Estimated by a model fitted to DFT

R-3m KPrS2 (10-14) on top of R-3m KSmS2 (10-14) / ML-r2SCAN+rVV10 / W_sep 1.01 J/m^2
Cmcm NiB (010) on top of Pm-3m SrTiO3 (100) / ML-r2SCAN+rVV10 (remark: this method failed a lab check: work of separation) / W_sep 1.01 J/m^2
P6_3/mmc Zr (0001) on top of Pnna SnWO4 (010) / ML-r2SCAN+rVV10 (remark: this method failed a lab check: work of separation) / W_sep 2.08 J/m^2
Fm-3m Li2Te(111) on P-4m2 AlGaAs2(001) [zincblende (100)] / ML-r2SCAN+rVV10 / W_sep 0.56 J/m^2
Fd-3m Ge(110) on Pm-3m RbGeI3(100) / ML-r2SCAN+rVV10 / W_sep 0.51 J/m^2
Ca (001) deposited on LaScO3 (100) / ML-r2SCAN+rVV10 (remark: this method failed a lab check: a work of adhesion's change between two substrates) / W_sep 1.06 J/m^2
Pnma NdRhO3 (100) on top of P2_1/c LaTaO4 (001) / ML-r2SCAN+rVV10 / W_sep 1.93 J/m^2
I4/mcm Mo5Si3 (100) on top of Pm-3m YZn (110) / ML-r2SCAN+rVV10 / W_sep 3.21 J/m^2